{"compound": "amorphous Al63Si37 oxynitride with 16% N", "method": "ML-r2SCAN with HSE06's shift", "remark": "a learned potential made the glass; this method failed a lab check", "predicted Tauc-plot optical bandgap [eV]": 5.6}
{"compound": "Mg2Zn3SeS4", "space_group": "I-4m2", "system": "Li on Mg's site", "method": "ML-r2SCAN with HSE06 band edges", "remark": "further charges may be stable", "charge-state transition level (0/-) referenced to the VBM [eV]": 0.8}
{"compound": "ScV on amorphous HfSiO4", "method": "ML-DFT-r2SCAN", "remark": "a learned potential made the glass", "work of separation with slabs frozen at the interface geometry [J/m²]": 3.2}
{"compound": "Hg3CdS4", "space_group": "Pmn2_1", "system": "temperature: 300", "method": "ML-r2SCAN+rVV10", "lattice contribution to the thermal conductivity at 300 K (directional average, single isotope per element, r2SCAN + BTE) [W/(m K)]": 0.4}
{"compound": "Ra2Na3H18Ir2RhSe", "space_group": "P2_1", "method": "ML-DFT-r2SCAN", "hole mass [m_0]": 6}
{"compound": "largely disordered Hf3Ba/HfSiO4", "method": "ML-DFT-r2SCAN", "remark": "a learned potential made the glass; this method failed a lab check", "effective workfunction Φ_eff [eV]": 3.5}
{"compound": "Ba8Al10O5(BO3)12", "space_group": "P-1", "system": "K at the Ba position (K_Ba)", "method": "ML-DD-RSH-CAM", "remark": "further charges may be stable", "charge-state transition level (0/-) referenced to the VBM [eV]": 2.8}
{"compound": "BaLa4S6", "space_group": "Cmcm", "method": "ML-r2SCAN+rVV10", "plasma frequency [eV]": 2.2}